Surrogate-model predictions

[ML-estimated r²SCAN+rVV10] R32 Ni3Se2(10-11) on P6222 NbSi2(0001): work of separation = 2.5 J/m²
[ML-estimated r²SCAN+rVV10] Fm-3m TbAs(100) on Pm-3m Fe4N(100): work of separation = 2.66 J/m²